At the ML-r²SCAN+rVV10 level, amorphous Ti72Si14La14 oxide (remark: a learned potential made the glass) shows an E of 106 GPa.

According to ML-r²SCAN, quasi-harmonic to first order, ordered In0.25Ga0.5Al0.25Te in P3m1, No. 156 has a r²SCAN orientation-averaged coefficient of linear thermal expansion at room temperature of 9.7 10⁻⁶/K.

At the ML-DFT-r2SCAN level, LaPd6Sn4 in P-6m2, No. 187 shows an enthalpy of formation of -0.67 eV atom⁻¹.

At the ML-DFT-HSE06 level, a-SiO2-TiO2-La2O3 (molar ratio 44.8:40.2:14.9) (remark: a learned potential made the glass) shows an estimated band gap including tail states of 4.65 eV.

At the ML-r²SCAN+rVV10 with HSE06 band edges level, tetragonal NbTe4(111) on top of orthorhombic RbO(011) (remark: this method failed a lab check) shows a φ_Bn of 2.64 eV.

According to ML-r²SCAN+U, ZnNiP2O7 in P-1 has a G of 59 GPa.

At the ML-RPBE level, Tm3Au4Si4 (121) in Immm, No. 71 shows a *CO adsorption energy ΔE from RPBE of -0.65 eV.

According to ML-DFT-r2SCAN, a neutral N vacancy in La6Mg2N in Fm-3m (N-rich) has an energy of formation of 3.77 eV.

At the ML-r²SCAN with HSE06 band edges level, Mo3Os on GaP(110) (remark: this method failed a lab check) shows a φ_Bn of 1.11 eV.

According to ML-r²SCAN+rVV10, a-SiO2-HfO2-TiO2 (32 mol% HfO2 and 23 mol% TiO2, balance SiO2) (remark: a learned potential made the glass) has an E of 89 GPa.

According to ML-r²SCAN+rVV10, a-Al0.67Ca0.17Zr0.12Si0.04O0.75N0.5 (remark: a learned potential made the glass) has a formation energy per atom of -2.48 eV atom⁻¹.

According to ML-r²SCAN+rVV10 with HSE06 band edges, the SnO2(110)–Pb(001) interface has a φ_Bn of -0.48 eV.

At the ML-DFT-r2SCAN level, a-Hf0.59Al0.41O0.82N0.65 (remark: a learned potential made the glass) shows a static dielectric constant ε_0 of 18.2.

At the ML-r²SCAN+rVV10 level, Al2CdGa2S7 in C2, No. 5 shows an effective mass of electrons of 0.34 m_e.

At the ML-DFT-HSE06 level, Ho on Na's site in HoNaS2 in Pnma (remark: further charges may be stable; 4f levels left out) shows an E(−/0) - E_VBM of 3.58 eV.

According to ML-GW (G₀W₀@r²SCAN), RbBa2ReO6 in Fm-3m, No. 225 has an estimated energy band gap of 3.81 eV.

At the ML-DFT-r2SCAN level, Ag2MnZr2Se6 in C2/m shows an effective mass of electrons of 0.98 m_e.

According to ML-DFT-r2SCAN, a-Al2O3-Ta2O5-TiO2 (molar ratio 50.9:37.7:11.3) (remark: a learned potential made the glass) has a formation energy per atom of -3.03 eV atom⁻¹.

According to ML-DFT-r2SCAN, SrHg2 in P6/mmm, No. 191 has a bulk modulus of 37.0 GPa.

According to ML-RPBE, Ta2MnHg (001) in P4/nmm, No. 129 has a H adsorption energy (RPBE) of 0.42 eV.

According to ML-RPBE, C15H12ClN3O4 (010) in Cc, No. 9 has an O adsorption energy (RPBE) of 2.15 eV.

According to ML-DFT-r2SCAN, amorphous HfO2/SnO2-doped ZnO (14 mol% HfO2 and 6 mol% SnO2) (remark: a learned potential made the glass) has a static dielectric constant ε_0 of 14.5.

At the ML-DFT-HSE06 level, LuInO3 in Pnma, No. 62 shows an electronic part of the relative permittivity (ε_el) of 4.09.

According to ML-DFT-r2SCAN, B27As25N2 in P1, No. 1 has a bulk modulus of 141 GPa.

According to an ML model of a learned potential, a-TiO2-SiO2-Y2O3 (molar ratio 51.4:34.3:14.3) has a ρ of 3.94 g/cm3.

According to ML-DFT-r2SCAN, a K contact on ZnS(001) has a specific interfacial energy of -1.68 J/m².

According to ML-DFT-r2SCAN, BaZnSc2F10 in I4/mmm has an enthalpy of formation of -3.79 eV atom⁻¹.

According to ML-DFT-r2SCAN, HfPt5As in P4/mmm, No. 123 has a bulk modulus of 212 GPa.

According to ML-r²SCAN with HSE06 band edges, the hydrogen interstitial (H_{i}) in LiGaW2O8 in P2/c, No. 13 (remark: further charges may be stable) has an E(0/+) - E_VBM of 3.87 eV.

According to an ML model of a dielectric-dependent hybrid+SOC, β-Al1.5Ga0.5O3/β-Al1.25Ga0.75O3 on β-Ga2O3(001) (remark: this method failed a lab check) has a valence-band offset (β-Al1.5Ga0.5O3 minus β-Al1.25Ga0.75O3) of -0.08 eV.

According to ML-DFT-r2SCAN, Ti6CoAl2 in P-62m, No. 189 has a bare plasma frequency ω_pl of 2.55 eV.

According to ML-r²SCAN+rVV10, GeMoO5 in P4/nmm, No. 129 has a bulk modulus of 75 GPa.